Machine-learning estimates, not calculations

α-Al2O3, Fe_i-K_i pair; surrogate HSE06 (remark: shallow levels aren't counted); +2/+1 level, VBM-referenced 4.47 eV